Estimates, from a fitted model

ML-estimated energy gap [eV]:
rhombohedral Ge3Rh2Se3 (R-3, #148) 0.69
SnZr0.79Ti0.21Se3 0.86
SrCuOF 2.87
Rb0.2K0.8SnAsSe5 1.65
Cmcm CsYZnS3 3.34
Zn0.5Cd2.5P2 0.80
Ge4C 0.99
RbCr0.1Sc0.9GeSe4 1.51
SnScBO4 3.37
Ba3Dy2(TaS4)4 1.54
Li0.94Cu0.06FeAs 0.35
Nb0.49Ta0.51O0.89N 2.03
cubic Cu0.7Au0.3I (F-43m, #216) 2.61
In0.76Sb1.24Te0.03 0.42
Ba0.3Pb0.7TiO3 3.39
B0.98Ni0.02I3 2.88
Na2Mn1.92Ga0.08O3 3.16
Cd2TeSe 1.44
Sc0.94Lu0.06Ti4O6 0.22
Na5Hg2As3 0.67
FeSF 1.77
SrB2Se4 2.89
Na0.75NbTl2.25Se4 1.84
BaMgCo4O7 1.24
Bi0.4Au0.6OF 2.11
Ba2ScAsO6 4.29
CsTa3S2O12 3.94
Co0.58Fe0.42Se 0.74
ZrS1.78O0.22 1.91
Cs0.03K0.97TaWO6 3.59
monoclinic Ca2ZnTeO6 (C2/m, #12) 4.31
Hg3SbPSe3 1.31